Estimated by a model fitted to DFT

[ML-r2SCAN+rVV10] Pnma LaGaO3(100) covered by Pm-3m ThTe(110) (remark: this method failed a lab check: work of separation): work of separation = 1.98 J/m²
[ML-r2SCAN+rVV10] P-3m1 SnS2(0001) on P63/mmc LiO(10-10): work of separation = 0.33 J/m²
[ML-r2SCAN+rVV10] P6/mmm ScB2(11-20) covered by P4/mbm Nb3B2(110): work of separation = 4.45 J/m²
[ML-r2SCAN+rVV10] interface between Pd(001) and orthorhombic perovskite-type CaZrO3(001) (remark: this method failed a lab check: a work of adhesion's change between two substrates): work of separation = 1.37 J/m²
[ML-r2SCAN+rVV10] Ce(001) on ZrO2(100) (polar orthorhombic hafnia structure) (remark: this method failed a lab check: a work of adhesion's change between two substrates): work of separation = 2.16 J/m²
[ML-r2SCAN+rVV10] Pnma ZrPtGe(101) covered by Pm-3n Nb3Ge(100): work of separation = 3.72 J/m²
[ML-r2SCAN+rVV10] Pnma PtGe(011) covered by Fm-3m Au(110): work of separation = 2.02 J/m²
[ML-r2SCAN+rVV10] P63/mmc Cd(10-11) covered by Pm-3m ZrIr3(100): work of separation = 3.74 J/m²
[ML-r2SCAN+rVV10] Co(0001) on Si3N4(10−10) (α-silicon nitride structure) (remark: this method failed its lab check): work of separation = 2.48 J/m²
[ML-r2SCAN+rVV10] interface between Na(110) and tungsten carbide-type MoC(10−10) (remark: this method has passed no lab check, and failed one on pairs that react): work of separation = 1.78 J/m²
[ML-r2SCAN+rVV10] Im-3m Fe(110) covered by R-3 Pd20Te7(01-12): work of separation = 3.04 J/m²
[ML-r2SCAN+rVV10] F-43m AlAs(100) covered by Pnma CsPbBr3(010): work of separation = 0.91 J/m²
[ML-r2SCAN+rVV10] Fm-3m Cs2PtCl6(111) covered by R-3m BaSiF6(11-20): work of separation = 0.26 J/m²
[ML-r2SCAN+rVV10] Pm-3m LuMg(100) on Fd-3m LuRh2(100): work of separation = 4.34 J/m²
[ML-r2SCAN+rVV10] Pmc21 ScAlN2(010) [wurtzite (10-10)] covered by P6222 NbGe2(10-10) (remark: this method failed a lab check: work of separation): work of separation = 2.63 J/m²
[ML-r2SCAN+rVV10] Fdd2 Au2O3(110) covered by Fm-3m CdF2(110): work of separation = 1.65 J/m²
[ML-r2SCAN+rVV10] I41/a BaWO4(001) covered by Pm-3m Rb3AuO(100): work of separation = 0.6 J/m²
[ML-r2SCAN+rVV10] Fm-3m Rb2SnCl6(111) covered by Pm-3m MgPd(111) (remark: this method failed a lab check: work of separation): work of separation = 1.26 J/m²
[ML-r2SCAN+rVV10] P6/mmm TaB2(10-11) covered by P6/mmm ScB2(11-20): work of separation = 2.97 J/m²
[ML-r2SCAN+rVV10] I41/amd CaCrO4(100) covered by Cmcm CaAg(010) (remark: this method failed a lab check: work of separation): work of separation = 1.81 J/m²
[ML-r2SCAN+rVV10] I222 Ag2BaSnSe4(001) covered by Pm-3n Nb3Pt(100) (remark: this method failed a lab check: work of separation): work of separation = 2.58 J/m²
[ML-r2SCAN+rVV10] R-3m RbSmSe2(0001) covered by P63/mmc Mo2GaC(0001) (remark: this method failed a lab check: work of separation): work of separation = 0.5 J/m²
[ML-r2SCAN+rVV10] Cmcm ZrSi(010) covered by Cmcm TiSi2(010): work of separation = 2.96 J/m²
[ML-r2SCAN+rVV10] P63/mmc Nb2GaC(0001) covered by Pm-3m PrHg(111): work of separation = 2.83 J/m²
[ML-r2SCAN+rVV10] Fm-3m Rb2SnCl6(111) covered by P-3m1 HfTe2(0001) (remark: this method failed a lab check: work of separation): work of separation = 0.22 J/m²
[ML-r2SCAN+rVV10] Fm-3m LaN(100) covered by Pbcn V2C(110) (remark: this method failed a lab check: work of separation): work of separation = 2.8 J/m²
[ML-r2SCAN+rVV10] Fm-3m CoSi2(111) covered by Pm-3m LaZn(110): work of separation = 2.77 J/m²
[ML-r2SCAN+rVV10] Fm-3m BaSe(100) on Pmc21 AlGaN2(010) [wurtzite (10-10)]: work of separation = 0.74 J/m²
[ML-r2SCAN+rVV10] P4/mmm BaNb4O6(100) covered by Pm-3m NbO(100): work of separation = 4.86 J/m²
[ML-r2SCAN+rVV10] Fm-3m Ba2MgWO6(110) covered by P-4m2 InGaP2(100) [zincblende (110)]: work of separation = 0.75 J/m²
[ML-r2SCAN+rVV10] P21/m TaSe3(10-1) on Pnma Pt2Ge3(100): work of separation = 1.11 J/m²
[ML-r2SCAN+rVV10] P63/mmc Cr2AlC(0001) on R-3 CaPdF6(01-12) (remark: this method failed a lab check: work of separation): work of separation = 5.62 J/m²